# Neural-network predictions (not first-principles results)

1. Ni2PSe2 in R-3m: ML-PBEsol G 25 GPa
2. Sr4Ge3P2N10 in Ibca: ML-r²SCAN G 66 GPa
3. Pt9Al17Hg in R3m: ML-r²SCAN G 45 GPa
4. Sr14Ca2Cu2Pt in Pmm2: ML-r²SCAN G 8 GPa
5. K3Cu2O5 in Cmmm: ML-r2SCAN+U G 14 GPa
6. Ce(SO4)(TeO3) in P21/c: ML-r2SCAN+rVV10 G 32 GPa
7. CaIn2Se4 in Cccm: ML-r2SCAN+rVV10 G 19 GPa
8. ScVP in Pnma: ML-r²SCAN G 101 GPa
9. NaMgCl3 in Pnma: ML-r2SCAN+D4 G 19 GPa
10. CaAg6ZnTe8 in P4/mmm: ML-r²SCAN G 15 GPa
11. Ca2BiAlO6 in Fm-3m: ML-r²SCAN G 93 GPa
12. K2ScUSe4 in P2/m: ML-r2SCAN+rVV10 G 27 GPa